# Properties predicted by machine learning for known or invented materials (not first-principles results)

According to ML-DFT (r2SCAN), SrB2O4 (Pbcn) (at 300 K) has a κL (isotopically pure) of 4.5 W/(m K).
At the ML-r2SCAN+rVV10 level, cubic gallium nitride (110) covered by cubic palladium(100) (remark: this method failed a lab check) shows a separation work of 2.44 J/m².
At the ML-r2SCAN, quasi-harmonic to first order level, Sc2ZrCo9 (P3m1) shows a r2SCAN-calculated average linear thermal expansivity at T = 300 K of 11.2 10⁻⁶/K.
According to ML-DFT (r2SCAN), the (10-10) surface of Hf2CdGa3 (P63/mmc) has a surface energy γ of 1.25 J/m².
At the ML-hybrid DFT (HSE06) level, fluorine incorporated on the sulfur sublattice in YAsS4 (P-1) (remark: further charges may be stable) shows a charge-state transition level (0/1−) referenced to the VBM of 1.35 eV.
According to ML-r2SCAN+rVV10, a-Al0.83Hf0.17O1.58 (remark: a learned potential made the glass) has a tensile modulus of 160 GPa.
According to ML-DFT (r2SCAN), a-Ge0.45As0.23Se0.17S0.15 (remark: a learned potential made the glass) has a static dielectric constant of 19.1.
According to ML-r2SCAN+rVV10, the interface between scandium trialuminide (111) and lead(II) oxide (001) (remark: this method failed a lab check) has an ideal work of separation (W_sep) of 0.48 J/m².
According to ML-DFT (r2SCAN), Sr2CaScSi6 (Cmcm) has a room-temperature resistivity of 50 μΩ-cm.
According to ML-r2SCAN+rVV10, cubic silicon(110) covered by cubic hafnium carbide (100) (remark: this method failed a lab check) has a separation work of 1.97 J/m².
According to ML-DD-RSH-CAM, a selenium vacancy in ZnCaSe2 (P4/nmm) (remark: further charges may be stable) has a charge-state transition level (1+/0) referenced to the VBM of 1.83 eV.
At the ML-r2SCAN and r2SCAN+rVV10 level, Cs2S3 (dicesium trisulfide) (Cmc21) shows an electronic contribution to the dielectric constant of 3.62.
At the ML-r2SCAN+rVV10 level, the (112) surface of Cs7RbBr14Cl (I41/a) (from the bulk band edges) shows an ionisation energy of 5.82 eV.
According to ML-r2SCAN+D3, a-Ga–Sb (25 at.% Ga and 75 at.% Sb) (remark: a learned potential made the glass) has a formation energy of -0.13 eV/atom.
According to ML-DFT (r2SCAN), Na6BrCl5 (C2/m) has an estimated band gap Eg of 5.73 eV.
According to ML-DFT (r2SCAN), amorphous silicon aluminum strontium oxynitride (Al/(Si+Al+Sr) = 0.32, Sr/(Si+Al+Sr) = 0.08, N/(N+O) = 0.06) (remark: a learned potential made the glass) has an estimated energy gap including band tails of 4.03 eV.
According to ML-DFT (r2SCAN), SrZn2Al2N4 (Cm) has a me* of 0.29 mₑ.
According to ML-RPBE, the (112) surface of Zr2Co2B (Immm) has a RPBE adsorption energy of NH2 of -1.03 eV.
According to ML-r2SCAN+rVV10, TeCl4 (tellurium tetrachloride) (Pbca) has a me* of 1.83 mₑ.
According to ML-r2SCAN+rVV10, a-Zn0.56Si0.21Al0.15Sn0.08O1.36 (remark: a learned potential made the glass) has a tensile modulus of 96 GPa.
At the ML-DFT (r2SCAN) level, GaTi2TaO8 (P2/c) shows a me* of 3.0 mₑ.
According to ML-DFT (r2SCAN), a-La0.66Si0.27Ti0.07O1.67 (remark: a learned potential made the glass) has a formation energy of -3.47 eV/atom.
At the ML-hybrid DFT (HSE06) level, Y2ZnNiSe5 (Cmc21) shows a formation enthalpy of -1.45 eV/atom.
At the ML-DFT (LDA) level, a neutral nickel vacancy in MgNi7 (Fm-3m) (under nickel-rich conditions) shows an energy of formation of 1.32 eV.